* La2Ni3RhP4 [P-4m2], (112) surface: ML-r²SCAN vacuum work function 3.77 eV
* orthorhombic perovskite-type CaZrO3(001)/Au(111) interface: ML-r2SCAN+rVV10 with HSE06 band edges Schottky barrier to the conduction band 2.66 eV
* Pt3Zn on Si(001), with segregated Al: ML-r2SCAN with HSE06 band edges (remark: this method failed a lab check) Schottky barrier to the conduction band 0.68 eV
* Bi2W2Se5(WSe3)2 [Immm]: ML-r²SCAN static relative permittivity 16.1
* ZnFe2Se3 [Cmc21], (110) surface: ML-r2SCAN+rVV10 E_surf 0.55 J m⁻²
* a-Zr52Ge20Si28: ML-r2SCAN+rVV10 (remark: a learned potential made the glass) formation energy per atom -0.65 eV per atom
* amorphous Al83Ti17 oxynitride with 50% N: ML-r2SCAN with HSE06's shift (remark: a learned potential made the glass; this method failed a lab check) predicted optical band gap (Tauc) 3.53 eV
* TaB2 on top of Ga2AsP(110): ML-r²SCAN γ_int 1.20 J m⁻²
* CaAlCrO4 [Pnma], chromium–aluminum anti-site defect pair, charge: 0: ML-r²SCAN energy cost of swapping two nearby atoms 0.95 eV
* ZrAl3 on top of BeTe(001): ML-r²SCAN γ_int 0.88 J m⁻²
* Ba2LaNpMo3O15 [P-6m2]: ML-r²SCAN predicted band gap Eg 1.08 eV
* amorphous 68Sc2O3·32Ta2O5: ML-r2SCAN+rVV10 (remark: a learned potential made the glass) formation energy per atom -3.53 eV per atom
* Al0.375Ga0.625As0.5625Sb0.4375/InP heterostructure (substrate: InP(001)): ML-HSE06 + spin-orbit coupling (remark: this method failed a lab check) VBO (first layer − the second layer) 0.65 eV
* Li5Nb5WO18 [P1]: ML-r²SCAN predicted band gap Eg 3.39 eV
* TaNi2Se2 [Pnma], Ni and Ta on each other's sites, charge: 0: ML-r2SCAN+rVV10 energy cost of swapping two nearby atoms 2.95 eV
* KGe2Br5 [I4/mcm]: ML-r2SCAN+rVV10 (remark: without LO-TO splitting) highest optical phonon frequency at Γ 212 cm^-1